ML-r²SCAN gives orthorhombic BeGeN2 [Pca2_1, No. 29] an ε_∞ (r2SCAN) of 4.91.
ML-r2SCAN+rVV10 predicts that the CuAl2-structured Ni2B(112)/Mo(110) interface (remark: this method failed a lab check) has a separation work of 4.84 J/m2.
ML-r²SCAN predicts that monoclinic CoTi3Ce2Li8O15 [C2, No. 5] has an electron effective mass of 35 m0.
ML-r2SCAN+U gives monoclinic NiCo3PaCa2O10 [Cc, No. 9] a bulk modulus K of 149 GPa.